Surrogate-model predictions

Nb on Hf's site next to a vacancy of O in HfO2 in Pca21 was studied in surrogate HSE06, where its binding energy (attraction positive) for Nb_Hf(-1) + v_O(-2) → Nb_Hf–v_O(-3) equals 1.01 eV.
Within surrogate HSE06, the S_Si substitutional defect and Na at an interstitial site on neighbouring sites in diamond cubic Si in Fd-3m is found to have a binding energy evaluated at the conduction band's bottom of 0.78 eV.
Within ML-HSE06, a vacancy of N next to interstitial Ga in wurtzite GaN in P63mc is found to have a binding energy (positive if they attract) (v_N(+1) + Ga_i(+2) → v_N–Ga_i(+3)) of 1.27 eV.
Within ML-HSE06, Nb on C's site next to Nb on C's site in 4H-SiC is found to have a binding energy (Fermi level at the valence band's top) of -0.35 eV.
Tin in place of one aluminum atom beside a C_Al substitution in α-Al2O3 was studied in ML-HSE06, where its pair binding energy for a Fermi level at the conduction band's bottom equals 1.89 eV.
Within surrogate HSE06, the Re-on-Zr substitution and one B atom in place of a host Zr atom side by side in monoclinic ZrO2 is found to have a pair binding energy for a Fermi level at the host's own trapped hole's level of -0.1 eV.